Surrogate-model predictions

Si3N4 (P63/m), interstitial Cr with charge +3, β-phase by ML-predicted HSE06 -> rate-limiting migration barrier 0.51 eV
o-HfO2 (Pca21), Si at a site normally held by Hf as a nearest neighbour of the Lu-on-Hf substitution by surrogate HSE06 (remark: shallow levels aren't counted) -> transition level above valence band (+1/0) 0.62 eV